Machine-learning estimates, not calculations

Compound, Method, Remark, Work of separation [J/m²]
hexagonal Co(0001)/CuGaS2(101) junction, ML-estimated r2SCAN+rVV10, this method failed a lab check: work of separation, 1.91
hexagonal C(0001)/LuRh2(100) junction, ML-estimated r2SCAN+rVV10, -, 1.02
Li(100)/FePd(101) junction, ML-estimated r2SCAN+rVV10, -, 2.3
FePt(001)/FeAs2(010) junction, ML-estimated r2SCAN+rVV10, this method failed a lab check: work of separation, 2.99
TbN(100)/NaErS2(10-14) junction, ML-estimated r2SCAN+rVV10, -, 1.03
Ca(001) coating on TiO2-terminated cubic perovskite-type BaTiO3(001), ML-estimated r2SCAN+rVV10, this method failed a lab check: a work of adhesion's change between two substrates, 2.63
Re(0001) on BaWO4(001) (scheelite structure), ML-estimated r2SCAN+rVV10, this method failed a lab check: a work of adhesion's change between two substrates, 0.77
Cu2WS4(001)/rhombohedral LaAlO3(01-12) junction, ML-estimated r2SCAN+rVV10, -, 0.37
MgPd(111)/VRh3(111) junction, ML-estimated r2SCAN+rVV10, -, 3.32
LiTl(111)/HoRh(110) junction, ML-estimated r2SCAN+rVV10, -, 1.76
TiW(110) [bcc (110)]/TiRe(100) junction, ML-estimated r2SCAN+rVV10, -, 5.59
BP(110)/Pb2O3(100) junction, ML-estimated r2SCAN+rVV10, -, 0.49
Ni3Se2(10-11)/ThNi2(0001) junction, ML-estimated r2SCAN+rVV10, -, 2.2
Al(111)/TaGe2(10-10) junction, ML-estimated r2SCAN+rVV10, -, 2.51
P63/mmc Cr2AlC(0001) on P63/mmc K3As(10-10), ML-estimated r2SCAN+rVV10, this method failed a lab check: work of separation, 0.92
Th(110)/VH2(111) junction, ML-estimated r2SCAN+rVV10, -, 2.02
Pt2Ge(10-11)/PbTe(110) junction, ML-estimated r2SCAN+rVV10, this method failed a lab check: work of separation, 1.41
HoHg(111)/TaSb2(001) junction, ML-estimated r2SCAN+rVV10, -, 2.73
PtTe(0001)/Cs2Se3(110) junction, ML-estimated r2SCAN+rVV10, this method failed a lab check: work of separation, 0.38
tetragonal MoO2(101)/ilmenite-type CaSnO3(0001) junction, ML-estimated r2SCAN+rVV10, this method failed a lab check: work of separation, 0.93
Co2MnGe(100)/Li(100) junction, ML-estimated r2SCAN+rVV10, -, 2.56
BeTe(100)/MnSe(100) junction, ML-estimated r2SCAN+rVV10, -, 0.97
RbF(100)/cubic C(100) junction, ML-estimated r2SCAN+rVV10, -, 0.39
CoSi(110)/ThN(110) junction, ML-estimated r2SCAN+rVV10, -, 2.51